Estimated by a model fitted to DFT

Crystal, Symmetry, System, Functional, Remark, Result
bulk 2H-MoS2, -, empty S lattice site and the Al-on-Mo substitution on neighbouring sites, surrogate HSE06, shallow levels aren't counted, -2/-3 charge-state transition energy above the VBM 1.22 eV
α-Ge, -, 1NN complex of O at an interstitial site with a single Be atom replacing Ge, ML-estimated HSE06, shallow levels aren't counted, transition level above valence band (0/-2) 0.03 eV
monoclinic HfO2, -, one Ti atom in place of a host Hf atom and K at an interstitial site side by side, estimated HSE06, shallow levels aren't counted, transition level above valence band (+1/0) 3.38 eV
alpha-Al2O3, R-3c, Li occupying one Al site in the first coordination shell of a single O vacancy, surrogate HSE06, shallow levels aren't counted, transition level for 0/-1 relative to the VBM 4.63 eV
alpha-quartz GeO2, P3121, Be replacing a Ge atom next to interstitial F, estimated HSE06, -, charge-conserving binding energy for Be_Ge(-2) + F_i(-1) → Be_Ge–F_i(-3) -1.46 eV
hafnon (HfSiO4), -, Cd atom occupying a Hf site paired with a missing Si atom, ML-estimated HSE06, -, reaction energy gain for Cd_Hf(+1) + v_Si(0) → Cd_Hf–v_Si(+1) 1.3 eV
4H-SiC, P63mc, complex of a single Pd atom replacing C and substitutional Al on the Si site at nearest-neighbour separation, ML-HSE06, -, binding energy (positive if they attract) (Al_Si(-1) + Pd_C(+2) → Al_Si–Pd_C(+1)) 1.55 eV
HfZrO4, Pc, "V_Hf defect immediately neighbouring Ta occupying one Zr site, an ordered alloy", ML-predicted HSE06, -, fixed-charge binding energy (q = +1) 0.28 eV
rutile TiO2, -, nearest-neighbour pair of the Be-on-Ti substitution and Be at a site normally held by Ti, ML-estimated HSE06, shallow levels aren't counted, +1/0 level relative to the VBM 0.28 eV
diamond cubic Si, Fd-3m, "interstitial O next to interstitial vanadium (V, which isn't a vacancy)", ML-HSE06, shallow levels aren't counted, (+2/+1) level relative to the valence band maximum 0.22 eV
zinc-blende ZnSe, -, Al_Zn-P_Zn pair, ML-estimated HSE06, shallow levels aren't counted, +2/0 thermodynamic level (from VBM) 1.4 eV
wurtzite ZnO, P63mc, substitutional N on the O sublattice beside K in place of one Zn atom, surrogate HSE06, -, fixed-charge binding energy for K_Zn(-1) + N_O(+3) → K_Zn–N_O(+2) 2.4 eV
rock-salt MgO, -, "extra, interstitial hydrogen atom paired with an extra, interstitial nitrogen atom", surrogate HSE06, -, complex binding energy for total charge +2 0.19 eV
"SiGe, ordered as zinc blende (the real alloy is random)", -, Ni atom at an interstitial site beside B substituting for Ge, ML-HSE06, shallow levels aren't counted, ε(0/-1) measured down from the conduction band edge 0.69 eV
monoclinic ZrO2, P21/c, C_i interstitial beside sodium replacing a zirconium atom, ML-estimated HSE06, -, binding energy (positive if they attract) (Na_Zr(-1) + C_i(+4) → Na_Zr–C_i(+3)) 1.88 eV
zinc-blende GaP, -, S occupying one P site and the C_P substitutional defect on neighbouring sites, estimated HSE06, -, binding energy when E_F lies at mid-gap 0.38 eV
rutile SnO2, -, S_O substitution beside Ca in place of one Sn atom, ML-HSE06, shallow levels aren't counted, transition level below conduction band (+2/0) 1.05 eV
garnet Y3Al5O12, -, "As on the O site paired with a O vacancy, q = +3", ML-HSE06, -, energy barrier for diffusion (excluding formation) 1.96 eV
alpha-quartz SiO2, P3221, Ga_Si-Sr_Si complex, ML-predicted HSE06, -, binding energy (Fermi level at the conduction band's bottom) -1.79 eV
β-Ga2O3, C2/m, Cu at a site normally held by Ga and an extra Cu atom between lattice sites side by side, ML-estimated HSE06, shallow levels aren't counted, ε(0/-1) above the valence band maximum 2.97 eV
h-BN, -, C on B's site next to I on N's site, surrogate HSE06, -, charge-neutral pair binding energy 1.75 eV
InGaZnO4, P2/m, "substitutional Mn on the In site directly beside the Co interstitial, an ordered alloy", ML-estimated HSE06, shallow levels aren't counted, +2/+1 level below the conduction band minimum 0.95 eV
wurtzite GaN, -, Mn_Ga-Si_N pair, surrogate HSE06, shallow levels aren't counted, transition level below conduction band (-1/-2) 0.17 eV
zinc-blende InP, -, Ga at a site normally held by P in the first coordination shell of interstitial Cu, surrogate HSE06, shallow levels aren't counted, transition level above valence band (0/-1) 0.79 eV
TiSi2, Fddd, "Ta migration by the vacancy mechanism, C54, on Si's site, paired with a vacancy of Si", estimated r2SCAN, -, migration barrier 1.66 eV
orthorhombic Si2N2O, -, Ga substituting for Si and S on the N sublattice on neighbouring sites, surrogate HSE06, shallow levels aren't counted, 0/-2 ionization level above the VBM 5.69 eV
tetragonal SnO, -, W on Sn's site next to Y on Sn's site, ML-predicted HSE06, -, binding energy of the +3 complex -0.38 eV
beta-Si3N4, P63/m, nearest-neighbor pair of a Sn atom occupying a Si site and Ca in place of one Si atom, surrogate HSE06, shallow levels aren't counted, position of the -1/-2 level above the VBM 1.96 eV
"In0.5Ga0.5As, with In and Ga in alternate (001) planes (the real alloy is mostly random)", -, Re on In's site next to Re on In's site, surrogate HSE06, shallow levels aren't counted, transition level above valence band (+1/0) 0.5 eV
CdTe, -, "W_Cd–V_Cd pair with charge -3, zinc-blende", surrogate r2SCAN, -, migration barrier 1.52 eV
wurtzite AlN, P63mc, vanadium in an interstitial position neighboring a zirconium-on-aluminum substitution, surrogate hybrid DFT (HSE06), -, "pairing energy ((Zr_{Al}-vanadium_{i})• from Zr_{Al}• + vanadium_{i}×, isolated defects minus complex) 0.99 eV"
rhombohedral LaAlO3, -, 1NN complex of the K_i defect with substitutional N on the O site, estimated HSE06, -, binding energy of the pair in charge state +4 -0.27 eV